Estimated by a model fitted to DFT

Formula; Symmetry; Case; Method; Remark; Result
cubic diamond (carbon); -; Mo–Sc complex (MoC–ScC); ML-predicted HSE06; -; E_bind for n-type limit, E_F = E_c (energy released on pairing) 0.93 eV
silicon (Si); -; Cl–Ni complex (Cl_Si–Niᵢ); estimated HSE06; shallow levels aren't counted; (+1/0) level's depth below the conduction band minimum 0.32 eV
monoclinic HfO2; P21/c; Zr on Hf's site next to interstitial vanadium (V, which isn't a vacancy); estimated HSE06; shallow levels aren't counted; (+3/+2) level relative to the valence band maximum 2.46 eV
alpha-quartz silica; -; C–Ca complex (CO–CaSi); ML-estimated HSE06; shallow levels aren't counted; (-1/-2) level relative to the valence band maximum 5.76 eV